BeCs2SiTe4 (space group C2, No. 5), native Te interstitial | ML-DFT-HSE06 (remark: further charges may be stable) | transition level ε(+/0) measured from the VBM 0.31 eV
MgSe (space group F-43m), interstitial Se | ML-r²SCAN with HSE06 band edges (remark: further charges may be stable) | transition level ε(+/0) measured from the VBM 0.71 eV
CuYTeS (space group P2_1/c, No. 14), N-for-S substitution | ML-r²SCAN with HSE06 band edges (remark: further charges may be stable) | transition level ε(+/0) measured from the VBM 0.01 eV
V2MgAg2BaO8 (space group P-3, No. 147), Cl-for-O substitution | ML-r²SCAN with HSE06 band edges (remark: further charges may be stable) | transition level ε(+/0) measured from the VBM 2.65 eV
CsTa3O12Se2 (space group P-3m1, No. 164), F-for-O substitution | ML-DFT-HSE06 (remark: further charges may be stable) | transition level ε(+/0) measured from the VBM 3.99 eV
TlBa2Nb3O10 (space group Amm2), Nb vacancy | ML-r²SCAN with HSE06 band edges (remark: further charges may be stable) | transition level ε(+/0) measured from the VBM 0.38 eV
Al3V3SiC2O18 (space group P3m1), interstitial O | ML-r²SCAN with HSE06 band edges (remark: further charges may be stable) | transition level ε(+/0) measured from the VBM 1.45 eV
antiperovskite Sr3GeO (space group Pnma, No. 62), F-for-O substitution | ML-DD-RSH-CAM (remark: further charges may be stable) | transition level ε(+/0) measured from the VBM 0.66 eV
NaGaGeO4 (space group I-4), interstitial Na | ML-DFT-HSE06 (remark: further charges may be stable) | transition level ε(+/0) measured from the VBM 5.07 eV
Sn2MgO5 (space group Cmcm, No. 63), Fe-for-Sn substitution | ML-r²SCAN with HSE06 band edges (remark: further charges may be stable) | transition level ε(+/0) measured from the VBM 1.23 eV
SnZnCu2S4 (space group I-4, No. 82), Al-for-Zn substitution | ML-DFT-HSE06 (remark: further charges may be stable) | transition level ε(+/0) measured from the VBM 1.29 eV
RuTaAs (space group F-43m, No. 216), S-for-As substitution | ML-DFT-HSE06 (remark: further charges may be stable) | transition level ε(+/0) measured from the VBM 1.31 eV
Mg3N2 (space group Ia-3), P on N's site | ML-DD-RSH-CAM (remark: further charges may be stable) | transition level ε(+/0) measured from the VBM 0.96 eV
Mo2HfO8 (space group P321, No. 150), Mo-on-Hf antisite | ML-PBE0 (remark: further charges may be stable) | transition level ε(+/0) measured from the VBM 3.02 eV
ordered Mg0.5Zn0.5Se0.5S0.5 (space group R3m, No. 160), Li-for-Mg substitution | ML-r²SCAN with HSE06 band edges (remark: further charges may be stable) | transition level ε(+/0) measured from the VBM 0.16 eV
Cd2BaP2 (space group Pnma, No. 62), La-for-Ba substitution | ML-r²SCAN with HSE06 band edges (remark: further charges may be stable) | transition level ε(+/0) measured from the VBM 1.22 eV
RbCdCl3 (space group Pnma), O on Cl's site | ML-r²SCAN+rVV10 with HSE06 band edges (remark: further charges may be stable) | transition level ε(+/0) measured from the VBM 1.37 eV
Tm6ThSiS13 (space group Pc), Si on Th's site | ML-DD-RSH-CAM (remark: further charges may be stable; 4f levels left out) | transition level ε(+/0) measured from the VBM 0.64 eV
hafnon (HfSiO4), native Hf interstitial | ML-DD-RSH-CAM (remark: further charges may be stable) | transition level ε(+/0) measured from the VBM 6.56 eV
LaSc4C3N9 (space group C2/m), Mn on Sc's site | ML-DFT-HSE06 (remark: further charges may be stable) | transition level ε(+/0) measured from the VBM 0.57 eV
WSe2 (space group P63/mmc), interstitial H | ML-DFT-r2SCAN (remark: further charges may be stable) | transition level ε(+/0) measured from the VBM 1.15 eV
TiFeRuSi (space group F-43m), P on Si's site | ML-DFT-HSE06 (remark: further charges may be stable) | transition level ε(+/0) measured from the VBM 1.28 eV
Cu6Ga3Al3Te4Se8 (space group Pm, No. 6), Y-for-Cu substitution | ML-r²SCAN+rVV10 with HSE06 band edges (remark: further charges may be stable) | transition level ε(+/0) measured from the VBM 1.03 eV
ZrBeO3 (space group R-3c, No. 167), native Zr interstitial | ML-DFT-HSE06 (remark: further charges may be stable) | transition level ε(+/0) measured from the VBM 5.14 eV
GeSi3O8 (space group P3221), N on Ge's site | ML-DFT-HSE06 (remark: further charges may be stable) | transition level ε(+/0) measured from the VBM 2.51 eV
Na4SnS4 (space group P-421c), Na on S's site | ML-r²SCAN+rVV10 with HSE06 band edges (remark: further charges may be stable) | transition level ε(+/0) measured from the VBM 2.38 eV
SnCuLa3Se7 (space group P6_3, No. 173), Fe-for-Sn substitution | ML-r²SCAN+rVV10 with HSE06 band edges (remark: further charges may be stable) | transition level ε(+/0) measured from the VBM 0.28 eV
Os2Si3 (space group Pbcn, No. 60), Co-for-Si substitution | ML-DFT-HSE06 (remark: further charges may be stable) | transition level ε(+/0) measured from the VBM 0.21 eV
V2Sr2O7 (space group C2/m, No. 12), H interstitial | ML-r²SCAN with HSE06 band edges (remark: further charges may be stable) | transition level ε(+/0) measured from the VBM 3.38 eV
LiKSi2O5 (space group P2_1, No. 4), O vacancy | ML-r²SCAN with HSE06 band edges (remark: further charges may be stable) | transition level ε(+/0) measured from the VBM 2.90 eV
SiC (space group R3m), P on C's site | ML-DFT-HSE06 (remark: further charges may be stable) | transition level ε(+/0) measured from the VBM 2.75 eV
FeAsS (space group P2_1/c, No. 14), Al-for-S substitution | ML-r²SCAN with HSE06 band edges (remark: further charges may be stable) | transition level ε(+/0) measured from the VBM 0.38 eV